C8H9NO9Zn (P-1) was studied in ML-r2SCAN+rVV10, where its modulus of elasticity in shear equals 12.7 GPa.